Properties predicted by machine learning (not simulated directly).

With ML-r²SCAN, we obtain for ScTiCu4Al2 [P4/mmm] a plasmonic quality −ε1/ε2 at 633 nm of 0.09.
Calculations on Rb2Li3FeO4 [Ibam] with ML-r²SCAN+U yield an electron density of states mass of 22.6 m_e.
Calculations on Na2YAcF8 [I-4m2] with ML-r²SCAN yield an elastic constant (C33) of 121 GPa.
Calculations on Ag3VOSe3 [Cm] with ML-r²SCAN yield a largest shear thickness coupling k2 of 9.7 %.
With ML-r²SCAN with spin–orbit coupling, we obtain for Li2Y2Ti3Sb2O13 [P-1] a valence spin splitting of 0.00 meV.
Calculations on Zr5Sn3Te [P63/mcm] with ML-r²SCAN yield a hydrostatic bulk modulus of 111 GPa.
With ML-r²SCAN+U and HSE06, we obtain for NiSnV4O12 [P1] a largest clamped film e31f of 0.53 C/m².
With ML-HSE, we obtain for Ac4CoO8 [Cmmm] a predicted least direct gap of 2.44 eV.